Machine-learning estimates, not calculations

{"compound": "monoclinic gallium(III) oxide", "system": "interstitial nitrogen atom neighboring silver at the gallium position", "method": "ML-estimated hybrid DFT (HSE06)", "remark": "shallow levels aren't counted", "transition level ε(2+/3+) measured down from the CBM [eV]": 3.89}